Estimates from a network trained on simulations (not calculations).

With ML-r²SCAN, we obtain for Hf9Al3In2C2N5 in C2 a heat of formation of -1.20 eV per atom.
With ML-r2SCAN+rVV10, we obtain for Hf4Pd3S9Sn8 in Cm a heat of formation of -0.92 eV per atom.
With ML-r²SCAN, we obtain for LiSi6Sr2 in P-3m1 an intrinsic resistivity at 300 K of 28.8 μΩ cm.
Calculations on Si_i in Ca5N6Si2 in C2/m with ML-HSE (remark: further charges may be stable) yield a (+1/0) thermodynamic transition level above the valence band edge of 2.06 eV.
With ML-r2SCAN+rVV10, we obtain for HgZn2In4Se9 in P4 an average electron effective mass of 0.139 m₀.
With ML-r2SCAN+rVV10, we obtain for MoO6SbSc in P31m a heat of formation of -2.37 eV per atom.
With ML-r2SCAN with HSE06 band edges, we obtain for a film of Rh3Se8 on 6H-SiC(000-1) (remark: this method failed a lab check) an n-SBH of 1.54 eV.
With ML-r2SCAN with HSE06 band edges, we obtain for O on F's site in InF3 in Cmcm (remark: further charges may be stable) a (+1/0) thermodynamic transition level above the valence band edge of 1.66 eV.
With ML-r2SCAN+rVV10 with HSE06 band edges, we obtain for the cubic Ge(100)/tetragonal XeF2(101) interface a VBO (Ge relative to XeF2) of 2.39 eV.
With ML-r2SCAN+rVV10, we obtain for a film of cubic YNiBi(110) on rhombohedral ZnPtF6(01-12) (remark: this method failed a lab check) an interface separation energy of 2.43 J m⁻².
Calculations on LaRhS3 in Pnma with ML-r²SCAN yield a r2SCAN-BTE orientationally averaged lattice thermal conductivity at room temperature in the isotopically pure limit of 5.4 W/m·K.
Calculations on GeIn2PdS4 in P1 with ML-r²SCAN yield a modulus of rigidity of 23.7 GPa.
Calculations on VGe2 on ZnO(000-1) with ML-r²SCAN yield an interface energy E_int of 0.92 J m⁻².
Calculations on ordered Sn0.5Ge0.5Se in Pmn2_1 with ML-HSE yield an estimated bandgap of 1.03 eV.
With ML-r2SCAN+U, we obtain for Bi7LaNd8O24(010) surface in P-1 (remark: 4f levels left out) a valence band maximum below the vacuum level of 4.89 eV.
Calculations on the (112) surface of Y5Zn2Sb in I4/mcm with ML-r²SCAN yield a work function Φ of 2.97 eV.
With an ML model of the study of adsorption in HSE06 (starting from r2SCAN+rVV10's structures), we obtain for PPd(011) surface in Pnma a ΔE_ads(CO) at the HSE06 level of -0.41 eV.
With ML-r²SCAN, we obtain for BO4V in I4_1/amd a r2SCAN-BTE orientationally averaged lattice thermal conductivity at room temperature in the isotopically pure limit of 22.5 W/m·K.
Calculations on Li3O6Pb in R-3 with ML-r²SCAN yield a bulk modulus K of 67 GPa.
Calculations on Al and In on each other's sites in InAlSb2 in P-4m2 (charge: 0) with ML-r2SCAN+rVV10 yield a swap energy ΔE_swap for two nearby atoms of -0.03 eV.
With ML-r2SCAN+rVV10 with HSE06 band edges, we obtain for the cubic Fe(110)/tetragonal Ga2Te5(121) contact (remark: this method failed a lab check) an n-SBH of 0.70 eV.
Calculations on HgNbPdSn in I-4m2 with ML-r²SCAN yield a plasma frequency ω_p of 3.53 eV.
Calculations on ScGaCu2Mo2O10 in I-4 with ML-HSE yield an estimated bandgap of 1.89 eV.
With ML-r²SCAN, we obtain for CuRh2Si2(20-1) surface in C2/m a work function Φ of 4.74 eV.